Output of a DFT surrogate.

1L MoS2 contacted by Td-WTe2
functional: ML-r2SCAN+rVV10
unrelaxed W_sep: 0.27 J m-2

monolayer PtS2 on ZrSiS
functional: ML-r2SCAN+rVV10
unrelaxed W_sep: 0.28 J m-2

1L MoSe2 contacted by ZrSiSe
functional: ML-r2SCAN+rVV10
unrelaxed W_sep: 0.29 J m-2

1L ZrSe3 contacted by WSi2(110)
functional: ML-r2SCAN+rVV10
unrelaxed W_sep: 1.57 J m-2

monolayer GaS on Ru(10-10)
functional: ML-r2SCAN+rVV10
unrelaxed W_sep: 1.39 J m-2

1L SnS contacted by PdTe2
functional: ML-r2SCAN+rVV10
unrelaxed W_sep: 0.39 J m-2

1L GeSe contacted by NiSi2(111)
functional: ML-r2SCAN+rVV10
unrelaxed W_sep: 1.09 J m-2

1L PtTe2 contacted by Sn(101)
functional: ML-r2SCAN+rVV10
unrelaxed W_sep: 0.53 J m-2

1L Bi2Se3 contacted by RuO2(110)
functional: ML-r2SCAN+rVV10
unrelaxed W_sep: 0.40 J m-2

1L ZrSe3 contacted by Sb(0001)
functional: ML-r2SCAN+rVV10
unrelaxed W_sep: 0.36 J m-2

1L Sb2Te3 contacted by TiTe2
functional: ML-r2SCAN+rVV10
unrelaxed W_sep: 0.26 J m-2

monolayer MoTe2 on TaC(100)
functional: ML-r2SCAN+rVV10
unrelaxed W_sep: 0.81 J m-2

1L SnSe2 contacted by Cu(110)
functional: ML-r2SCAN+rVV10
unrelaxed W_sep: 3.69 J m-2

monolayer GeS on Ir(100)
functional: ML-r2SCAN+rVV10
unrelaxed W_sep: 3.47 J m-2

1L WSSe (Se side down) contacted by AuIn2(111)
functional: ML-r2SCAN+rVV10
unrelaxed W_sep: 0.39 J m-2

1L BiOBr contacted by Cd(10-10)
functional: ML-r2SCAN+rVV10
unrelaxed W_sep: 0.28 J m-2

1L α-In2Se3 (tetrahedral In down) contacted by W(100)
functional: ML-r2SCAN+rVV10
unrelaxed W_sep: 5.56 J m-2

monolayer ZrSe2 on TiN(100)
functional: ML-r2SCAN+rVV10
unrelaxed W_sep: 1.00 J m-2

1L PtS2 contacted by ZrTe2
functional: ML-r2SCAN+rVV10
unrelaxed W_sep: 0.25 J m-2

1L PtTe2 contacted by PtTe
functional: ML-r2SCAN+rVV10
unrelaxed W_sep: 0.45 J m-2

1L InSe contacted by Sb(0001)
functional: ML-r2SCAN+rVV10
unrelaxed W_sep: 0.23 J m-2

1L PtSe2 contacted by WSi2(110)
functional: ML-r2SCAN+rVV10
unrelaxed W_sep: 1.24 J m-2

1L MoSi2N4 contacted by Ni(111)
functional: ML-r2SCAN+rVV10
unrelaxed W_sep: 0.52 J m-2

1L WSi2N4 contacted by Ag(111)
functional: ML-r2SCAN+rVV10
unrelaxed W_sep: 0.45 J m-2

1L MoTe2 contacted by MoSi2(110)
functional: ML-r2SCAN+rVV10
unrelaxed W_sep: 0.92 J m-2

1L HfS2 contacted by Ga(010)
functional: ML-r2SCAN+rVV10
unrelaxed W_sep: 0.63 J m-2

monolayer α-In2Se3 (tetrahedral In down) on NiSi2(110)
functional: ML-r2SCAN+rVV10
unrelaxed W_sep: 0.33 J m-2

1L α-In2Se3 (octahedral In down) contacted by Cu(111)
functional: ML-r2SCAN+rVV10
unrelaxed W_sep: 1.25 J m-2

1L WSSe (Se side down) contacted by Ta(111)
functional: ML-r2SCAN+rVV10
unrelaxed W_sep: 1.20 J m-2

monolayer PtSe2 on Al(110)
functional: ML-r2SCAN+rVV10
unrelaxed W_sep: 0.85 J m-2

monolayer PbI2 on TaN(100)
functional: ML-r2SCAN+rVV10
unrelaxed W_sep: 1.66 J m-2

1L PdSe2 contacted by NbC(100)
functional: ML-r2SCAN+rVV10
unrelaxed W_sep: 1.24 J m-2